Estimated by a model fitted to DFT

cubic Nb3Pt(110) on top of cubic CdS(110) by ML-predicted r2SCAN+rVV10 (remark: this method failed a lab check: work of separation) → work of separation per unit area 2.49 J m-2
tetragonal Hf3Te2(001) on top of orthorhombic ZrPtGe(100) by ML-predicted r2SCAN+rVV10 → work of separation per unit area 1.6 J m-2